Compound; Space group; Method; Remark; Result
bismuth(01-12)/indium monoselenide monolayer contact; -; ML-r²SCAN+rVV10 with HSE06 band edges; this method failed a lab check; electron barrier 0.22 eV
lanthanum fluoride selenide (0001) on a magnesium fluoride (101) substrate; -; ML-r²SCAN+rVV10; this method failed a lab check; work of separation 0.77 J/m²
BaSr₈CaIn₂; No. 123; ML-DFT (PBEsol); -; estimated band gap 0.00 eV
Nb₂TeSe₂; No. 12; ML-r²SCAN+rVV10; -; plasma frequency 1.65 eV
(100)-oriented Fe₄CoAl₄Ge surface; No. 83; ML-DFT (r2SCAN); -; work function 4.37 eV
HfPdSn(110)/hexagonal silicon nitride (10-10); -; ML-r²SCAN+rVV10 with HSE06 band edges; -; valence offset (film less substrate) 2.10 eV
Rb₂Te₂Br₉F₃; No. 36; ML-r²SCAN+U; -; energy of formation -1.13 eV/atom
Sr₆CuBi₂; No. 189; ML-r²SCAN+rVV10; -; bulk modulus 26.8 GPa